Estimated by a model fitted to DFT

- wurtzite AlN, Li on Al's site next to a vacancy of Al: ML-HSE06 (remark: shallow levels aren't counted) E(-3/-4) − E_VBM 3.18 eV
- beta-Ga2O3 in C2/m, substitutional Zr on the Ga site and Mo occupying one Ga site side by side: estimated HSE06 (remark: shallow levels aren't counted) thermodynamic +2/+1 level above the valence band 2.76 eV
- SiGe in F-43m, B on interstitial sites with charge 0, ordered zinc-blende: ML-HSE06 migration enthalpy 0.86 eV
- A-type La2O3, O monovacancy immediately neighbouring interstitial Na: ML-predicted HSE06 (remark: shallow levels aren't counted) depth of the +1/-1 level below the CBM 0.54 eV
- zinc-blende ZnSe, +1 state of interstitial Ti: surrogate r2SCAN activation energy for migration 1.27 eV
- zinc-blende InP, substitutional Se on the P sublattice diffusing with a P vacancy in charge state +1: surrogate HSE06 migration barrier 2.29 eV
- α-quartz GeO2, interstitial Cl beside substitutional Mo on the Ge sublattice: estimated HSE06 complex binding energy, Mo_Ge(0) + Cl_i(+1) → Mo_Ge–Cl_i(+1) 1.42 eV
- SiC in F-43m, Sc_C + V_C complex [+3], 3C: ML-estimated HSE06 rate-limiting migration barrier 5.72 eV
- sapphire (Al2O3), complex of a B_Al substitution and a Cl_i interstitial: ML-estimated HSE06 (remark: shallow levels aren't counted) energy of the +2/+1 transition below the conduction band bottom 7.5 eV
- polar orthorhombic HfO2, Ca_Hf-Mn_i pair: ML-predicted HSE06 binding energy (positive if they attract) (Ca_Hf(-2) + Mn_i(-1) → Ca_Hf–Mn_i(-3)) 0 eV
- BAs, interstitial Ru in charge state 0, zinc-blende: ML-predicted r2SCAN activation energy for migration 1.82 eV
- zinc-blende CdTe in F-43m, I_Te-La_Cd complex: ML-predicted HSE06 (remark: shallow levels aren't counted) distance of the +2/0 level below the conduction band 0.11 eV
- bulk 2H-MoS2, Y replacing a Mo atom beside Sc on the Mo site: estimated HSE06 (remark: shallow levels aren't counted) energy of the -1/-2 transition above the valence band top 0.43 eV
- diamond cubic Si in Fd-3m, 1NN complex of one Se atom in place of a host Si atom with an extra Cr atom between lattice sites: ML-predicted HSE06 fixed-charge binding energy (q = 0) 0.98 eV
- Hf0.5Zr0.5O2 in hafnia's polar orthorhombic form, with Hf and Zr in alternate (001) planes, N in interstitial configuration with charge -1: ML-estimated r2SCAN kinetic barrier to long-range diffusion 0.87 eV
- bixbyite In2O3, nearest-neighbor pair of interstitial Li and Si substituting for In: ML-estimated HSE06 binding energy for Si_In(+1) + Li_i(+1) → Si_In–Li_i(+2) 0.1 eV
- germanium, nearest-neighbor pair of a Cr_i interstitial and substitutional N on the Ge sublattice: estimated HSE06 (remark: shallow levels aren't counted) thermodynamic charge transition level (+1/0) from the valence band 0.37 eV
- HfSiO4 in I41/amd, S on O's site next to interstitial N: estimated HSE06 binding energy of the +1 complex 1.36 eV
- beta-Si3N4, Te on the N sublattice next to Re occupying one Si site: surrogate HSE06 (remark: shallow levels aren't counted) (+2/+1) level measured from the valence band maximum 1.92 eV
- GaN in P63mc, -1 state of Au_int, wurtzite: ML-predicted r2SCAN migration barrier 1.15 eV
- zinc-blende GaAs, first-neighbour pair formed by Mg on the Ga sublattice and the P_Ga substitutional defect: ML-predicted HSE06 neutral binding energy 1.31 eV
- zinc-blende AlAs, first-neighbour pair formed by a single Si atom replacing Al and Li at a site normally held by Al: ML-HSE06 (remark: shallow levels aren't counted) E(0/-1) − E_VBM 0.44 eV
- Ta, vacancy-mediated F_Ta (V_Ta partner), bcc: ML-estimated r2SCAN migration barrier 1.12 eV
- sinoite (Si2N2O), Cr atom at an interstitial site beside substitutional N on the O sublattice: ML-HSE06 binding energy of the 0 complex 1.64 eV